# Values estimated by a neural network for known or invented materials

| Compound | Space group | System | Method | IP [eV] |
|---|---|---|---|---|
| NaMg4BiAs4 | P2/m | (11-1) surface | ML-r2SCAN+rVV10 | 4.17 |
| KSrHfTaN4(111) | P4/nmm, tetragonal | - | ML-r2SCAN+rVV10 | 3.15 |